Estimated by a model fitted to DFT

The C_O-S_O pair in zincite (ZnO) was studied in ML-HSE06 (remark: shallow levels aren't counted), where its (0/-1) level measured from the valence band maximum equals 2.23 eV.
Within surrogate HSE06, a copper atom at an interstitial site beside cadmium in place of one silicon atom in 3C-SiC is found to have a binding energy associated with Cd_Si(0) + Cu_i(+1) → Cd_Si–Cu_i(+1) of 0.62 eV.
Within ML-HSE06, an extra Li atom between lattice sites with the Lu-on-Sn substitution as its nearest neighbour in cassiterite (SnO2) is found to have a binding energy (positive if they attract) (between neutral defects) of 2.77 eV.
Within surrogate HSE06, the C_Al-Ta_Al pair in sapphire (Al2O3) is found to have a fixed-charge binding energy for C_Al(-3) + Ta_Al(-2) → C_Al–Ta_Al(-5) of 2.82 eV.